pentatantalum trisilicide on an AlGaAs₂(001) substrate by ML-r2SCAN → interface energy 1.41 J/m²
HfW₂ on an AlGaN₂(0001̄) substrate by ML-r2SCAN → interface energy -0.44 J/m²
Zr₆FeAl₂ on a gallium nitride (101̄0) substrate by ML-r2SCAN → interface energy -0.17 J/m²
ScNiGa₂ on a Ga₂AsP(001) substrate by ML-r2SCAN → interface energy 0.49 J/m²
tantalum nitride on a germanium(111) substrate by ML-r2SCAN → interface energy -0.21 J/m²
PdCu on a SiGe(110) substrate by ML-r2SCAN → interface energy -0.88 J/m²
MoPt₂Si₃ on an aluminum nitride (0001̄) substrate by ML-r2SCAN → interface energy 1.70 J/m²
Pt₇Cu on an α-Ga₂O₃(0001) substrate by ML-r2SCAN → interface energy 1.73 J/m²